La2Ge5Te5S (P4/mmm, #123)
functional: ML-r2SCAN
estimated VBM–CBM gap: 0.00 eV

Hf2Rh3Al (P-3m1, #164), neutral point defect V_Hf, Hf-rich
functional: ML-r2SCAN
ΔEf: 1.59 eV

Co2Pd8Zn (C2/m, #12)
functional: ML-r2SCAN
estimated VBM–CBM gap: 0.00 eV

Fr3K3NbVF16 (P-1, #2)
functional: ML-r2SCAN
remark: without LO-TO splitting
highest-frequency Γ mode without LO–TO splitting: 661 cm⁻¹

Y2TmMn2Ni8Ge10 (10-10) surface (P-62m, #189)
functional: ML-RPBE
RPBE Ead(NH2): -0.66 eV

ZnTe/Ge interface, (110) orientation, at the in-plane lattice constant of In0.3125Al0.25Ga0.4375As
functional: ML-HSE06 + spin-orbit coupling
remark: this method failed a lab check
ΔEv (ZnTe relative to Ge): -0.47 eV

amorphous Si–La–Al–O–N (19.6 at.% Si, 11.6 at.% La, 8.8 at.% Al, 40.8 at.% O and 19.2 at.% N)
functional: ML-r2SCAN
remark: a learned potential made the glass
static dielectric constant ε0: 12.9

Ba3Ge3Sn (C2/m, #12)
functional: ML-r2SCAN
plasma frequency ωp: 1.59 eV

Al(001) on Ta2C(01−12) (anti-CdI2 structure)
functional: ML-r2SCAN+rVV10
remark: this method failed a lab check
work of separation W_sep: 3.42 J/m2

Cr6O8S (R-3, #148), neutral point defect V_S, S-rich
functional: ML-r2SCAN
ΔEf: 3.56 eV

orthorhombic InGaN2(100) [wurtzite (11-20)] with a fcc Al(111) overlayer
functional: ML-r2SCAN+rVV10 with HSE06 band edges
remark: this method failed a lab check
n-type barrier height: -0.18 eV

Ba5Ta4O15 (P-3c1, #165), V_Ba migration, ion charge: 2, path: the easiest
functional: ML-HSE06 on a learned potential's paths
migration energy ΔEm: 0.85 eV

GaSb(As2O7)2 (Pna21, #33)
functional: ML-r2SCAN+U
hole eff. mass: 14.2 m0

Sc5Si6Pt3 (R3m)
functional: ML-r2SCAN
heat of formation: -1.01 eV per atom

Al0.75Ga0.25P/GaAs0.1875P0.8125 on AlAs0.75P0.25(001)
functional: ML-HSE06 + spin-orbit coupling
remark: this method failed a lab check
ΔEc (GaAs0.1875P0.8125 relative to Al0.75Ga0.25P): 0.35 eV

Nb4Ga2C (331) surface (Fd-3m, #227)
functional: ML-r2SCAN
E_surf: 2.39 J/m2

KAsS3 (P42/mnm, #136), As–S exchange defect, charge: 0
functional: ML-r2SCAN
site-exchange energy for two neighboring atoms: 2.24 eV

MgSc2Au3 (P4/mmm, #123)
functional: ML-r2SCAN
bulk modulus: 103 GPa

CuGa2 (P4/mmm, #123), neutral point defect V_Cu, Cu-rich
functional: ML-r2SCAN
ΔEf: 0.53 eV

SrTm2Se4 (Pnma)
functional: ML-r2SCAN and r2SCAN+rVV10
total (electronic + ionic) dielectric constant: 14.7

Ca6ThCdP3Pd7 (Cm)
functional: ML-r2SCAN
heat of formation: -0.96 eV per atom

amorphous Y61B25Mg14 oxynitride with 50% N
functional: ML-r2SCAN with HSE06's shift
remark: a learned potential made the glass; this method failed a lab check
estimated Tauc optical gap: 3.48 eV

CaIr2Zn2 (C2/m, #12)
functional: ML-r2SCAN
heat of formation: -0.35 eV per atom

CaMoO4 (I41/a)
functional: ML-r2SCAN
remark: without LO-TO splitting
highest-frequency Γ mode without LO–TO splitting: 913 cm⁻¹